Estimated by a model fitted to DFT

WSi₂(101) [I4/mmm]/W(110) [Pm3̄n] / ML-r2SCAN+rVV10 / work of separation (WoS) 4.71 J m-2
NiTe₂(0001) [P3̄m1]/NbSi₂(101̄0) [P6₂22] / ML-r2SCAN+rVV10 / work of separation (WoS) 1.69 J m-2
Fddd TiSi2(001) on P-4m2 AlInAs2(100) [zincblende (110)] / ML-r2SCAN+rVV10 (remark: this method failed a lab check: work of separation) / work of separation (WoS) 1.52 J m-2
CuZn(110) in contact with baddeleyite-type ZrO₂(001) / ML-r2SCAN+rVV10 (remark: this method failed a lab check: a work of adhesion's change between two substrates) / interfacial cleavage energy 0.89 J m-2
BaPd(111) [Cmcm]/ZrSi₂(021) [Cmcm] / ML-r2SCAN+rVV10 / work of separation (WoS) 1.93 J m-2
Pt(111) [Fm3̄m]/IrAs₃(110) [Im3̄] / ML-r2SCAN+rVV10 (remark: this method failed a lab check: work of separation) / work of separation (WoS) 2.87 J m-2
BAsO₄(100) [I4̄]/PbF₄(001) [I4/mmm] / ML-r2SCAN+rVV10 / work of separation (WoS) 0.17 J m-2
TaNi₃(001) [Pmmn]/HfB₂(0001) [P6/mmm] / ML-r2SCAN+rVV10 / work of separation (WoS) 5.36 J m-2